| Compound | Symmetry | Theory | Minimum Drude plasma frequency over polarization directions [eV] |
|---|---|---|---|
| BiO2Sc4Se | P2/m | ML-r2SCAN+rVV10 | 1.68 |
| Co10InIr | P4/mnc | ML-DFT-r2SCAN | 4.51 |
| Ca4Mn3PdPtZn4 | Cmcm | ML-DFT-r2SCAN | 1.99 |
| AsMg2Pd2 | P4/mbm | ML-DFT-r2SCAN | 4.70 |
| Cu4Pd | R-3m | ML-DFT-r2SCAN | 7.12 |
| P2Pd2ScTa | I-42d | ML-DFT-r2SCAN | 1.31 |
| InIr4La2Si3 | P-4m2 | ML-DFT-r2SCAN | 2.83 |
| Pd3Bi2Te2 | C2/m | ML-DFT-r2SCAN | 3.20 |
| Au8InPd16Zn7 | C2/m | ML-DFT-r2SCAN | 4.80 |
| TaGa2 | Cmcm | ML-DFT-r2SCAN | 3.57 |
| Al6Ca4InLaZn9 | P-1 | ML-DFT-r2SCAN | 3.66 |
| Al8Cu4Zn | I4/mmm | ML-DFT-r2SCAN | 5.39 |
| Ir4Pt5Rh | P4/mmm | ML-DFT-r2SCAN | 6.43 |
| HgSb2Si | I-42d | ML-DFT-r2SCAN | 1.11 |
| Ir2Mg4Mo5Pd3Sc6 | C2 | ML-DFT-r2SCAN | 1.74 |
| Ca2Na4P3Si | P4mm | ML-DFT-r2SCAN | 0.25 |
| Al4CoIr3La2 | P-4m2 | ML-DFT-r2SCAN | 2.41 |
| Ag4La5Mg | P4/mmm | ML-DFT-r2SCAN | 3.44 |
| Be7Ir4Pd8Rh7Ta5 | P21/m | ML-DFT-r2SCAN | 2.29 |
| C4La6Te | Cmcm | ML-DFT-r2SCAN | 0.89 |
| Mn2TiGe | P4/mmm | ML-DFT-r2SCAN | 3.76 |
| BiNi2Y5 | I4/mcm | ML-DFT-r2SCAN | 1.83 |
| IrScZn11 | C2/m | ML-DFT-r2SCAN | 3.95 |
| Y2Ag5Al | Amm2 | ML-DFT-r2SCAN | 3.35 |